Estimated by a model fitted to DFT

formula; functional; remark; work of interfacial separation [J m⁻²]
P6/mmm BaAg5(10-10) on P42/mnm CoF2(101); ML-predicted r2SCAN+rVV10; this method failed a lab check: work of separation; 1.15